Compound & Theory & Remark & Effective work function [eV] \\
\hline
In3Mo on amorphous HfO2 & ML-r²SCAN & a learned potential made the glass; this method failed a lab check & 3.98 \\
interface between largely disordered Ti3Sc and HfSiO4, interfacial oxygen 2 nm⁻² & ML-r²SCAN & a learned potential made the glass; this method failed a lab check & 3.76 \\
interface between LaMg and Al2O3 & ML-r²SCAN & a learned potential made the glass; this method failed a lab check & 3.38 \\
interface between Y3Ni and HfO2, interfacial oxygen 4.5 nm⁻² & ML-r²SCAN & a learned potential made the glass; this method failed a lab check & 3.34 \\